Learned estimates of DFT results:

When FeRhAl2 (111) in No. 123 is calculated with ML-r2SCAN, the electron work function is 4.70 eV.

We ran ML-HSE06 on the (0001) surface of Ce2O2Se in P-3m1 (from the bulk band edges) and found that its valence band maximum below the vacuum level is 4.09 eV.

When Ca4Hg3Sb in No. 69 is calculated with ML-r2SCAN, the intrinsic resistivity at 300 K is 45.8 micro-ohm cm.

We ran ML-r²SCAN with HSE06's shift on non-crystalline Ge7Ag6Te67S20 (remark: a learned potential made the glass; this method failed a lab check) and found that its predicted Tauc band gap is 0.49 eV.

We ran ML-HSE06 on LiIO2F2 (010) in No. 63 (from the bulk band edges) and found that its valence band maximum below the vacuum level is 9.29 eV.

When the NaSbO3–CaSnO3 heterointerface on Ca0.5Pb0.5SnO3(001) is calculated with an ML model of a dielectric-dependent hybrid with spin–orbit coupling (remark: this method failed a lab check), the valence band offset ΔEv (positive if lower in CaSnO3) is 0.12 eV.

When a LuRh2(111) [Fd-3m]/CaO2(001) [I4/mmm] junction, coincidence cell 2 is calculated with ML-r²SCAN+rVV10 (remark: this method failed a lab check), the work of interfacial separation is 6.69 J/m2.

When HfC(100) [Fm-3m] on top of Li3Sb(100) [Fm-3m] is calculated with ML-r²SCAN+rVV10 with HSE06 band edges (remark: this method failed a lab check), the n-type Schottky barrier is 1.15 eV.

We ran ML-r2SCAN on Ca4Mo3WO16 (100) in No. 13 (from the bulk band edges) and found that its valence band maximum below the vacuum level is 7.62 eV.

We ran ML-r²SCAN+rVV10 with HSE06 band edges on a substitutional As impurity at the Te site in Cs2Te in No. 4 (remark: further charges may be stable) and found that its (+/0) CTL above the VBM is 0.58 eV.

We ran ML-r²SCAN with HSE06 band edges on a Be vacancy in Mg4Be2V3N9 in No. 36 (under the most favorable growth conditions for the defect) (remark: further charges may be stable) and found that its formation energy with the Fermi level at midgap is 3.90 eV.

When MoSe2 monolayer in contact with Ag(111) is calculated with ML-r²SCAN+rVV10, the Wad (unrelaxed) is 0.71 J/m2.